Output of a DFT surrogate for real and hypothetical materials (not simulated directly)

When Au and Sr on each other's sites in Sr5Ag2Au [I4/mcm] (charge: 0) is calculated with ML-r²SCAN, the antisite pair formation energy (nearby sites) is 1.71 eV.
We ran ML-r²SCAN on the arsenic–potassium anti-site defect pair in ordered KMgSb0.5As0.5 [P4mm, No. 99] (charge: 0) and found that its antisite pair formation energy (nearby sites) is 4.38 eV.